Properties predicted by machine learning for possibly hypothetical materials (not first-principles results)

K2WNCl5 [P-1] by ML-HSE => estimated electronic band gap 3.0 eV
CsNb5GeN7 [P-1, no. 2] by ML-r²SCAN => ρ(300 K) 104 μΩ-cm
Ba3Ge4 [P4_2/mnm, no. 136] by ML-r²SCAN => average lattice thermal conductivity κ_L at room temperature without isotope scattering (Boltzmann transport equation, r2SCAN) 0.8 W/(m K)
InHf3N3 [Pm-3m] by ML-r²SCAN => estimated electronic band gap 0.0 eV